Estimates, from a fitted model

Table. ML-estimated bulk modulus [gigapascals].
Ce$_3$In$_{0.9}$Al$_{0.1}$O$_{0.87}$ 68
Y$_7$Ni$_{16}$ 120
Co4Sb2O9 170
Tl$_{0.9306}$Ag$_{0.0094}$Mo$_3$Se$_3$ 39
As$_7$Ni$_3$ 120
tetragonal IrSeO$_2$Cl (I4/mmm) 43
ZnBi$_2$O$_4$ 57
Sr3Pr6Ti2O16 130
CsZnBr$_3$ 12
GdRh$_{2.94}$Ni$_{0.06}$B$_{0.44}$ 180
Ho$_2$Ir$_2$Se$_7$ 90
AgI$_{0.92}$F$_{0.08}$ 28
tetragonal Cs$_3$IrF$_7$ (P4/mbm) 24
PbMnO3 90
Eu$_2$InCo$_4$Sb$_5$ 61
Ca$_{0.1}$Ba$_{2.9}$MoNbO$_{8.5}$ 73